Rough figures, taken from calculations and perturbed at random

| Formula | Space group | Case | Method | Remark | Result |
|---|---|---|---|---|---|
| rutile GeO2 | P42/mnm | first-neighbour pair formed by Al occupying one Ge site and substitutional Si on the Ge site | approximate HSE06 | - | pair binding energy (Al_Ge(-1) + Si_Ge(0) → Al_Ge–Si_Ge(-1)) -0.11 eV |
| hexagonal La2O3 | - | Y substituting for La directly beside the O monovacancy | approximate HSE06 | - | binding energy of the pair in charge state -2 0.2 eV |
| bixbyite Sc2O3 | - | F in place of one O atom paired with a F atom occupying an O site | approximate HSE06 | - | pair binding energy at total charge -2 0.57 eV |
| α-Al2O3 | - | carbon substituting for oxygen paired with calcium replacing an aluminum atom | approximate HSE06 | C_O–Ca_Al(-3) has rearranged away from the named sites | binding energy (positive if they attract) (C_O(-2) + Ca_Al(-1) → C_O–Ca_Al(-3)) -0.63 eV |
| wurtzite GaN | - | C substituting for N paired with Fe in place of one Ga atom | approximate HSE06 | - | binding energy of the complex formed via C_N(0) + Fe_Ga(0) → C_N–Fe_Ga(0) 0.92 eV |
| Si-I | - | 1NN complex of the B-on-Si substitution with interstitial Mn | approximate HSE06 | - | fixed-charge binding energy (q = +1) 0.77 eV |
| monoclinic HfO2 | - | Si on Hf's site next to interstitial F | approximate HSE06 | Si_Hf–F_i can rearrange into a lower defect; F_i can rearrange into a lower defect | pair binding energy for a Fermi level at mid-gap 0.52 eV |
| bixbyite In2O3 | Ia-3 | C atom occupying an O site next to a vacant O site | approximate HSE06 | C_O–v_O(+8) may not be converged; the host may rearrange around C_O–v_O(+8); C_O(+6) may not be converged | pair binding energy for a Fermi level at the host's own trapped hole's level -2.6 eV |
| monoclinic ZrO2 | - | Ga_Zr-V_O complex | approximate HSE06 | the host may rearrange around Ga_Zr(+2) | pair binding energy for a Fermi level at the host's own trapped hole's level 0.45 eV |
| β-Si3N4 | P63/m | Hf_Si substitution next to Hf substituting for Si | approximate HSE06 | - | fixed-charge binding energy (q = 0) 0.15 eV |
| MgO | Fm-3m | one N atom in place of a host O atom directly beside the Na_Mg substitutional defect | approximate HSE06 | - | association energy for N_O(0) + Na_Mg(-1) → N_O–Na_Mg(-1) 0.59 eV |
| bulk 2H-MoS2 | - | nearest-neighbour pair of a single N atom replacing S and Cl on the S sublattice | approximate HSE06 | - | E_B (neutral) 1.19 eV |
| sinoite (Si2N2O) | - | nearest-neighbour configuration of one O atom in place of a host N atom and the C-on-N substitution | approximate HSE06 | C_N–O_N(0) has rearranged away from the named sites | binding energy (positive if they attract) (C_N(-1) + O_N(+1) → C_N–O_N(0)) 1.17 eV |
| Hf0.5Zr0.5O2 in hafnia's polar orthorhombic form, with Hf and Zr in alternate (001) planes | - | substitutional Sc on the Hf sublattice next to Ta replacing a Hf atom | approximate HSE06 | the host may rearrange around Sc_Hf(+1) | binding energy (positive if they attract) (Fermi level at the host's own trapped hole's level) -0.23 eV |
| β-Ga2O3 | - | Ti at a Ga site beside Al at a Ga site | approximate HSE06 | - | binding energy for E_F pinned at the conduction band's bottom 0.01 eV |
| α-quartz SiO2 | - | Hf_Si-K_i pair | approximate HSE06 | - | binding energy (positive if they attract) (Hf_Si(0) + K_i(+1) → Hf_Si–K_i(+1)) 0.8 eV |
| zinc-blende AlAs | - | complex of a V_Al vacancy and an arsenic vacancy | approximate HSE06 | v_Al can rearrange into a lower defect | binding energy of the pair in charge state 0 2.42 eV |
| h-BN | - | N on B's site next to N on B's site | approximate HSE06 | - | neutral-state association energy -0.23 eV |
| InGaZnO4 | P2/m | nearest-neighbour pair of one Ga atom in place of a host Zn atom and one H atom in an interstitial position, an ordered alloy | approximate HSE06 | - | binding energy for all-neutral constituents -0.46 eV |
| rhombohedral LaAlO3 | R-3c | Sr replacing a La atom beside a F atom occupying an O site | approximate HSE06 | - | binding energy with the Fermi level at the valence band's top -0.18 eV |
| cubic Y2O3 | - | nitrogen in place of one oxygen atom beside a Ge_Y substitution | approximate HSE06 | some electrons of Ge_Y–N_O(-3) may be the host's own; some electrons of Ge_Y(-2) may be the host's own | complex binding energy for total charge -3 0.28 eV |
| zinc-blende GaAs | F-43m | S-on-As substitution immediately neighbouring the Ga vacancy | approximate HSE06 | v_Ga can rearrange into a lower defect | binding energy of the pair in charge state -1 0.78 eV |
| zinc-blende CdTe | - | V_Te vacancy paired with a H_i interstitial | approximate HSE06 | - | charge-conserving binding energy for v_Te(0) + H_i(+1) → v_Te–H_i(+1) 2.04 eV |
| 2H-WSe2 | P63/mmc | Nb at a W site paired with P in place of one Se atom | approximate HSE06 | - | complex binding energy for total charge -1 0.06 eV |